Compound & Space group & Theory & Result \\
\hline
cubic V$_4$Cu$_3$O$_{12}$ & Im$\bar{3}$, No. 204 & ML-r2SCAN & spontaneous magnetization 0.091 T \\
rhombohedral Cr$_3$GaMg$_2$Se$_8$ & R$\bar{3}$m, No. 166 & ML-r2SCAN & hole effective mass in the ab plane 1.49 m₀ \\
hexagonal LaSeI & P6$_3$mc, No. 186 & ML-r2SCAN+rVV10 & splitting of the top two valence bands 0.040 eV \\
triclinic SnKSe$_3$ & P$\bar{1}$, No. 2 & ML-HSE06 & estimated band gap with SOC 1.74 eV \\